Calculated results with some random noise added

Crystal, Case, Functional, Remark, Result
hafnon (HfSiO4), 1NN complex of P substituting for Si with the O vacancy, approximate HSE06, -, +3/+1 thermodynamic level (from VBM) 2.4 eV
periclase (MgO), Ti-on-Mg substitution directly beside B at a site normally held by Mg, approximate HSE06, B_Mg–Ti_Mg can rearrange into a lower defect, transition level above valence band (+2/+1) 4.99 eV